1. Cd4B6O13 [I-43m]: ML-HSE06 predicted electronic band gap 4.18 eV
2. MgSAg2 [Cmcm, no. 63]: ML-r²SCAN plasma energy ħω_p 2.93 eV
3. bismuth in hexagonal close-packed cobalt at 850 K: ML-r²SCAN free energy change per solute atom on segregation from the bulk to grain boundaries -0.95 eV
4. Cu [Fm-3m, no. 225], isolated Sc solute atom: ML-r²SCAN solution enthalpy referenced to the pure solute element 0.03 eV
5. Ba20Sb20Se60 glass (at.%): ML-r²SCAN (remark: a learned potential made the glass) ε(0) 20.9
6. amorphous SiO2/HfO2 interface modified by an oxide layer of 50 at.% Sn and 50 at.% Eu on a cation basis: ML-r²SCAN (remark: a learned potential made the glass; this method failed a lab check; the HfO2 is largely crystalline) threshold voltage shift ΔV_th -0.236 V
7. Si59C31H10 glass (2.323 g/cm3): ML-r2SCAN+rVV10 (remark: a learned potential made the glass) Young's modulus of elasticity 144 GPa
8. CaAl9InTe [R3m, no. 160]: ML-PBEsol + SOC resistivity ρ at 300 K 18.5 μΩ cm